Predictions of a model fitted to DFT for materials that may not exist (not simulated directly).

| formula | theory | remark | effective metal work function [eV] |
|---|---|---|---|
| a-Al2O3 with a FeNi metal gate | ML-DFT-r2SCAN | a learned potential made the glass; this method failed a lab check | 4.43 |
| crystalline Pt3Sb on amorphous HfSiO4 with 7 O/nm² between them | ML-DFT-r2SCAN | a learned potential made the glass; this method failed a lab check | 6.26 |
| a-SiO2 with an Al3Ru metal gate | ML-DFT-r2SCAN | a learned potential made the glass; this method failed a lab check | 3.92 |
| a-SiO2 with a BaOs metal gate | ML-DFT-r2SCAN | a learned potential made the glass; this method failed a lab check | 2.83 |
| a-HfO2 with a BaZr metal gate, interfacial oxygen 2 nm⁻² | ML-DFT-r2SCAN | a learned potential made the glass; this method failed a lab check | 3.26 |
| a-ZrO2 with an AlZr metal gate, interfacial oxygen 7 nm⁻² | ML-DFT-r2SCAN | a learned potential made the glass; this method failed a lab check | 3.63 |
| a-Al2O3 with a Pt3V metal gate | ML-DFT-r2SCAN | a learned potential made the glass; this method failed a lab check | 5.00 |
| a-HfO2 with a largely disordered PdTi metal gate, interfacial oxygen 2 nm⁻² | ML-DFT-r2SCAN | a learned potential made the glass; this method failed a lab check | 3.83 |
| a-HfO2 with a Mo3W metal gate | ML-DFT-r2SCAN | a learned potential made the glass; this method failed a lab check | 3.83 |
| largely disordered Al3Ru on amorphous Al2O3 with 7 O/nm² between them | ML-DFT-r2SCAN | a learned potential made the glass; this method failed a lab check | 3.64 |
| a-Al2O3 with an AuSi3 metal gate | ML-DFT-r2SCAN | a learned potential made the glass; this method failed a lab check | 4.11 |
| a-SiO2 with a largely disordered LaSr metal gate | ML-DFT-r2SCAN | a learned potential made the glass; this method failed a lab check | 2.90 |